Machine-learning estimates, not calculations

Task: estimate the ML-predicted r²SCAN+rVV10 result for Im-3m Cs(111) on P63/mmc TaS2(0001).
Answer: work of separation 1.35 J/m²

Task: estimate the ML-predicted r²SCAN+rVV10 result for I-42m Cu2ZnGeS4(110) on Cmcm Gd3NbO7(100).
Answer: work of separation 1.37 J/m²

Q: What does ML-predicted r²SCAN+rVV10 give for Fm-3m Cu(100) on R-3m BaGeF6(10-10) (remark: this method failed a lab check: work of separation)?
A: The work of separation is 0.37 J/m².

Q: What does ML-predicted r²SCAN+rVV10 give for Ir(001) on a paratellurite-type TeO2(101) substrate (remark: this method failed a lab check: a work of adhesion's change between two substrates)?
A: The work of separation is 1.49 J/m².

Q: What does ML-predicted r²SCAN+rVV10 give for the zircon-type ThSiO4(100)/rhombohedral BaSnF6(11-20) interface?
A: The work of separation is 0.7 J/m².

Q: What does ML-predicted r²SCAN+rVV10 give for Pnnm CrB4(101) on P63/mmc BaAgP(10-10) (remark: this method failed a lab check: work of separation)?
A: The work of separation is 0.95 J/m².

Q: What does ML-predicted r²SCAN+rVV10 give for Al(111) on a Ta-terminated ε-Fe2N-type Ta2N(10−11) substrate (remark: this method has passed no lab check, and failed one on pairs that react)?
A: The work of separation is 3.63 J/m².

Task: estimate the ML-predicted r²SCAN+rVV10 result for the trigonal Ce2N2Se(01-11)/B1 LiH(100) interface.
Answer: work of separation 0.57 J/m²

Task: estimate the ML-predicted r²SCAN+rVV10 result for Pbam Ru5Si3(100) on R-3m NaInSe2(10-14) (remark: this method failed a lab check: work of separation).
Answer: work of separation 1.69 J/m²

Task: estimate the ML-predicted r²SCAN+rVV10 result for the tetragonal InGaAs2(112) [zincblende (110)]/tetragonal CuInSe2(110) interface.
Answer: work of separation 1.26 J/m²

Task: estimate the ML-predicted r²SCAN+rVV10 result for Fm-3m HoTe(100) on P4/nmm SnO(001) (remark: this method failed a lab check: work of separation).
Answer: work of separation 0.58 J/m²

Task: estimate the ML-predicted r²SCAN+rVV10 result for the tetragonal TlInSe2(100)/M-fergusonite PrNbO4(22-1) interface.
Answer: work of separation 0.64 J/m²

Q: What does ML-predicted r²SCAN+rVV10 give for the cubic LaPb3(100)/full-Heusler Co2MnGe(100) interface?
A: The work of separation is 2.68 J/m².

Task: estimate the ML-predicted r²SCAN+rVV10 result for P4/nmm ThOTe(001) on Ibam SiSe2(110).
Answer: work of separation 0.19 J/m²

Q: What does ML-predicted r²SCAN+rVV10 give for the hexagonal Hf5Si3(0001)/double perovskite Ca3WO6(001) interface (remark: this method failed a lab check: work of separation)?
A: The work of separation is 2.06 J/m².

Q: What does ML-predicted r²SCAN+rVV10 give for the cubic Ir(110)/tetragonal Zn3P2(001) interface (remark: this method failed a lab check: work of separation)?
A: The work of separation is 3.45 J/m².

Task: estimate the ML-predicted r²SCAN+rVV10 result for the hexagonal LaGa2(0001)/tetragonal BaO2(001) interface (remark: this method failed a lab check: work of separation).
Answer: work of separation 5.59 J/m²

Q: What does ML-predicted r²SCAN+rVV10 give for the cubic Mg3NF3(100)/orthorhombic SiSe2(010) interface?
A: The work of separation is 0.35 J/m².

Task: estimate the ML-predicted r²SCAN+rVV10 result for the hexagonal FeSn(0001)/hexagonal Tm(10-10) interface.
Answer: work of separation 3.02 J/m²

Q: What does ML-predicted r²SCAN+rVV10 give for F-43m AlAs(110) on I-42d CuAlS2(101)?
A: The work of separation is 0.96 J/m².

Q: What does ML-predicted r²SCAN+rVV10 give for P4/mcc NbTe4(110) on Cc Ga2Se3(010) (remark: this method failed a lab check: work of separation)?
A: The work of separation is 0.36 J/m².

Q: What does ML-predicted r²SCAN+rVV10 give for the hexagonal TiSe(10-10)/cubic AuZn(110) interface?
A: The work of separation is 1.03 J/m².

Task: estimate the ML-predicted r²SCAN+rVV10 result for the monoclinic Al2O3(100)/orthorhombic Bi2TeO5(100) interface.
Answer: work of separation 0.5 J/m²

Task: estimate the ML-predicted r²SCAN+rVV10 result for the hexagonal Al5C3N(0001)/antifluorite K2Te(110) interface.
Answer: work of separation 0.38 J/m²